- cubic thallium cadmium fluoride: ML-DFT (r2SCAN) low-frequency dielectric constant 28.4
- Tl2Re3PtS8 [R-3m]: ML-r2SCAN and r2SCAN+rVV10 low-frequency dielectric constant 15.3
- Sr3Sc2(SeO3)6 [R-3c]: ML-r2SCANh low-frequency dielectric constant 9.1
- Rb3AsS3 [P2_13]: ML-HSE06+D3 low-frequency dielectric constant 7.3
- scheelite-type lithium yttrium molybdate [I-4]: ML-r2SCAN+U and HSE06 low-frequency dielectric constant 13.3
- Co(AsH3)2Cl2 [C2/m]: ML-r2SCAN+U+rVV10 and HSE06 low-frequency dielectric constant 5.35
- BaLa2S4 [Pnma]: ML-r2SCAN and r2SCAN+rVV10 low-frequency dielectric constant 16.1
- K3Bi2SbF12 [Pna2_1]: ML-DFT (r2SCAN) low-frequency dielectric constant 13.1
- Ta2TiSnO8 [Im-3]: ML-r2SCAN and PBEsol+U low-frequency dielectric constant 178
- YNbRh2Bi2 [Pmn2_1]: ML-r2SCAN and r2SCAN+rVV10 low-frequency dielectric constant 25.9
- LLF (LiLuF4) [P2_1/c]: ML-DFT (r2SCAN) low-frequency dielectric constant 8.6
- Sb2SF14 [P42nm]: ML-r2SCAN and r2SCAN+rVV10 low-frequency dielectric constant 4.52
- ScIn5O8 [R-3m]: ML-r2SCAN+U low-frequency dielectric constant 13.6
- CsGeBi [C222_1]: ML-DFT (r2SCAN) low-frequency dielectric constant 15.0
- KNa2PuI6 [R3]: ML-r2SCAN and r2SCAN+rVV10 low-frequency dielectric constant 6.6
- Cs2KAlF6 [Fm-3m]: ML-r2SCAN and HSE06 low-frequency dielectric constant 6.42
- Al2Si2O7 [Pnma]: ML-DFT (r2SCAN) low-frequency dielectric constant 6.11
- HgBeTh2Sb3P [Pc]: ML-r2SCANh low-frequency dielectric constant 27.6
- BeHg3S4 [P-43m]: ML-r2SCAN and r2SCAN+rVV10 low-frequency dielectric constant 18.9
- NaYSe2 [R-3m]: ML-r2SCAN and HSE06 low-frequency dielectric constant 12.5
- Rb2NaFeF6 [I4/mmm]: ML-r2SCAN+U and HSE06 low-frequency dielectric constant 6.8
- NiAs2O6 [P4_2/n]: ML-r2SCAN+U, with HSE06's ε∞ low-frequency dielectric constant 8.0
- NaLiCuF4 [Pnma]: ML-DFT (r2SCAN) low-frequency dielectric constant 7.1
- Li3RuH7 [P4_2/mnm]: ML-DFT (r2SCAN) low-frequency dielectric constant 12.4
- MgBeTe2 [Cm]: ML-r2SCAN and r2SCAN+rVV10 low-frequency dielectric constant 8.0
- TiCr2SnF14 [Imma]: ML-PBEsol+U low-frequency dielectric constant 6.21
- Li9Mo2WN9 [Cc]: ML-DFT (r2SCAN) low-frequency dielectric constant 9.6
- MgSc2O4 [Pnma]: ML-DFT (r2SCAN) low-frequency dielectric constant 27.7
- La2ZrS5 [Pnma]: ML-DFT (r2SCAN) low-frequency dielectric constant 21.2
- beryllium selenide (BeSe) [F-43m]: ML-DFT (r2SCAN) low-frequency dielectric constant 7.4
- V5Zr3O20 [P1]: ML-r2SCAN+U and HSE06 low-frequency dielectric constant 15.4
- Ta3Bi3TeSBr14 [P1]: ML-DFT (r2SCAN) low-frequency dielectric constant 9.6